Machine-learning estimates for real and hypothetical materials:

crystal  space group  functional  remark  result
P30H28O4Se4  P-1  ML-r²SCAN+rVV10  -  mean electron mass 3 m_e
TaSn2/β-Ga2O3(010)  -  ML-r²SCAN with HSE06 band edges  this method failed a lab check  electron barrier 0.5 eV